Compound  Space group  Theory  Remark  Result
amorphous Si-Al-O-N (cation ratio Si:Al = 82:18, N/(N+O) = 0.57)  -  ML-r2SCAN+rVV10  a learned potential made the glass  formation energy -1.83 eV/atom
ZrIr2 on Si(111), with segregated Sb  -  ML-r2SCAN meta-GGA  -  interface energy 0.13 J/m²
orthorhombic GaRu6V9W8  Immm, #71  ML-r2SCAN meta-GGA  -  bulk modulus 275 GPa
amorphous Sn0.6Nb0.4O2.2 on SiGe  -  ML-r2SCAN with hybrid band edges  a learned potential made the glass; this method failed a lab check  electron barrier -0.01 eV